Crystal & Symmetry & System & Theory & Ionization potential (IP) [eV] \\
\hline
gold aluminum telluride (AuAlTe$_{2}$) & I-42d, no. 122 & (110)-oriented surface & ML-r²SCAN & 5.3 \\
AsGaO$_{3}$ & R3m, no. 160 & (0001)-oriented surface & ML-r2SCAN+U & 6.3 \\
AlGeSe & P2/m & (10-2) surface & ML-r2SCAN+rVV10 & 5.0 \\
BaSiN2 & Pna21 & (110) surface & ML-r2SCAN+rVV10 & 2.1 \\